Estimates from a network trained on simulations for known or invented materials

* orthorhombic strontium copper selenide SrCu2Se2 (space group Pnma): ML-r²SCAN polaronic hole mass 0.7 mₑ